Machine-learning estimates, not calculations

surrogate r²SCAN+rVV10 gives tetragonal Mo5Si3(110)/tetragonal CuAl2(110) a work of separation of 3.3 J/m².
surrogate r²SCAN+rVV10 gives rock-salt TbN(100)/4H-CdBr2(0001) a work of separation of 0.4 J/m².